ML-r2SCAN predicts that amorphous SiO2/HfO2 with an oxide layer of 75% Sr and 25% W (remark: a learned potential made the glass; this method failed a lab check; the HfO2 is largely crystalline) has a threshold shift of -0.915 V.
ML-r2SCAN predicts that the amorphous SiO2/HfO2 interface with 3.6×10¹⁴ bismuth atoms per cm² added as an oxide layer (remark: a learned potential made the glass; this method failed a lab check; the HfO2 is largely crystalline) has a threshold shift of -0.719 V.
ML-r2SCAN gives amorphous SiO2/HfO2 with an oxide layer of 75% Pa and 25% Na (remark: a learned potential made the glass; this method failed a lab check; the HfO2 is largely crystalline) a threshold shift of -0.539 V.
ML-r2SCAN predicts that SiO2/HfO2 (amorphous, oxide dipole layer with Lu/Tc = 50/50) (remark: a learned potential made the glass; this method failed a lab check; the HfO2 is largely crystalline) has a threshold shift of -0.193 V.
ML-r2SCAN predicts that SiO2/HfO2 (amorphous, oxide dipole layer with W/In = 75/25) (remark: a learned potential made the glass; this method failed a lab check; the HfO2 is largely crystalline) has a threshold shift of -0.209 V.
ML-r2SCAN gives amorphous SiO2/HfO2 with an oxide layer of 50% Ho and 50% Sc (remark: a learned potential made the glass; this method failed a lab check; the HfO2 is largely crystalline) a threshold shift of -0.247 V.
ML-r2SCAN predicts that SiO2/HfO2 (amorphous, oxide dipole layer with Y/Ga = 75/25) (remark: a learned potential made the glass; this method failed a lab check; the HfO2 is largely crystalline) has a threshold shift of -0.295 V.
ML-r2SCAN gives amorphous SiO2/HfO2 with an oxide layer of 75% Ge and 25% Sr (remark: a learned potential made the glass; this method failed a lab check; the HfO2 is largely crystalline) a threshold shift of -0.407 V.
ML-r2SCAN predicts that SiO2/HfO2 (amorphous, oxide dipole layer with Ba/Ti = 50/50) (remark: a learned potential made the glass; this method failed a lab check; the HfO2 is largely crystalline) has a threshold shift of -0.776 V.
ML-r2SCAN predicts that SiO2/HfO2 (amorphous, oxide dipole layer with Sc/Gd = 75/25) (remark: a learned potential made the glass; this method failed a lab check; the HfO2 is largely crystalline) has a threshold shift of -0.209 V.
ML-r2SCAN predicts that SiO2/HfO2 (amorphous, oxide dipole layer with Ce/Y = 50/50) (remark: a learned potential made the glass; this method failed a lab check; the HfO2 is largely crystalline) has a threshold shift of -0.450 V.
ML-r2SCAN gives SiO2/HfO2 (amorphous, oxide dipole layer with Cs/Nb = 75/25) (remark: a learned potential made the glass; this method failed a lab check; the HfO2 is largely crystalline) a threshold shift of -1.732 V.
ML-r2SCAN predicts that (Ag,Yb)O_x-inserted amorphous SiO2/HfO2 at a cation dose of 3.6×10¹⁴ cm⁻² (50% Ag, 50% Yb) (remark: a learned potential made the glass; this method failed a lab check; the HfO2 is largely crystalline) has a threshold shift of -0.792 V.
ML-r2SCAN gives an amorphous SiO2/HfO2 stack with a layer of titanium oxide (remark: a learned potential made the glass; this method failed a lab check; the HfO2 is largely crystalline) a threshold shift of -0.090 V.
ML-r2SCAN predicts that SiO2/HfO2 (amorphous, oxide dipole layer with Rb/Mo = 75/25) (remark: a learned potential made the glass; this method failed a lab check; the HfO2 is largely crystalline) has a threshold shift of -1.651 V.
ML-r2SCAN predicts that SiO2/HfO2 (amorphous, oxide dipole layer with Po/Th = 50/50) (remark: a learned potential made the glass; this method failed a lab check; the HfO2 is largely crystalline) has a threshold shift of -0.785 V.
ML-r2SCAN predicts that SiO2/HfO2 (amorphous, oxide dipole layer with Ag/Sc = 50/50) (remark: a learned potential made the glass; this method failed a lab check; the HfO2 is largely crystalline) has a threshold shift of -0.736 V.
ML-r2SCAN predicts that amorphous SiO2/HfO2 with an oxide layer of 50% Ac and 50% Sr (remark: a learned potential made the glass; this method failed a lab check; the HfO2 is largely crystalline) has a threshold shift of -0.920 V.
ML-r2SCAN predicts that SiO2/HfO2 (amorphous, oxide dipole layer with In/Th = 50/50) (remark: a learned potential made the glass; this method failed a lab check; the HfO2 is largely crystalline) has a threshold shift of -0.214 V.
ML-r2SCAN predicts that SiO2/HfO2 (amorphous, oxide dipole layer with Si/In = 50/50) (remark: a learned potential made the glass; this method failed a lab check; the HfO2 is largely crystalline) has a threshold shift of -0.132 V.
ML-r2SCAN gives SiO2/HfO2 (amorphous, oxide dipole layer with Sr/In = 75/25) (remark: a learned potential made the glass; this method failed a lab check; the HfO2 is largely crystalline) a threshold shift of -0.985 V.
ML-r2SCAN predicts that amorphous SiO2/HfO2 with an oxide layer of 75% Pr and 25% B (remark: a learned potential made the glass; this method failed a lab check; the HfO2 is largely crystalline) has a threshold shift of -0.509 V.
ML-r2SCAN predicts that amorphous SiO2/HfO2 with an oxide layer of 75% Nb and 25% Lu (remark: a learned potential made the glass; this method failed a lab check; the HfO2 is largely crystalline) has a threshold shift of -0.095 V.
ML-r2SCAN gives the amorphous SiO2/HfO2 interface with 10.9×10¹⁴ aluminum atoms per cm² added as an oxide layer (remark: a learned potential made the glass; this method failed a lab check; the HfO2 is largely crystalline) a threshold shift of 0.200 V.
ML-r2SCAN gives SiO2/HfO2 (amorphous, oxide dipole layer with Sn/W = 50/50) (remark: a learned potential made the glass; this method failed a lab check; the HfO2 is largely crystalline) a threshold shift of -0.218 V.
ML-r2SCAN predicts that SiO2/HfO2 (amorphous, oxide dipole layer with Ba/Ta = 75/25) (remark: a learned potential made the glass; this method failed a lab check; the HfO2 is largely crystalline) has a threshold shift of -1.123 V.
ML-r2SCAN gives amorphous SiO2/HfO2 with an oxide layer of 75% Th and 25% Zr (remark: a learned potential made the glass; this method failed a lab check; the HfO2 is largely crystalline) a threshold shift of -0.334 V.
ML-r2SCAN predicts that SiO2/HfO2 (amorphous, oxide dipole layer with Sm/W = 75/25) (remark: a learned potential made the glass; this method failed a lab check; the HfO2 is largely crystalline) has a threshold shift of -0.359 V.
ML-r2SCAN predicts that SiO2/HfO2 (amorphous, oxide dipole layer with Dy/Li = 50/50) (remark: a learned potential made the glass; this method failed a lab check; the HfO2 is largely crystalline) has a threshold shift of -0.677 V.
ML-r2SCAN gives SiO2/HfO2 (amorphous, oxide dipole layer with Nb/Tb = 50/50) (remark: a learned potential made the glass; this method failed a lab check; the HfO2 is largely crystalline) a threshold shift of -0.189 V.
ML-r2SCAN predicts that SiO2/HfO2 (amorphous, oxide dipole layer with Sn/Ge = 75/25) (remark: a learned potential made the glass; this method failed a lab check; the HfO2 is largely crystalline) has a threshold shift of -0.036 V.
ML-r2SCAN gives SiO2/HfO2 (amorphous, oxide dipole layer with V/Dy = 75/25) (remark: a learned potential made the glass; this method failed a lab check; the HfO2 is largely crystalline) a threshold shift of -0.215 V.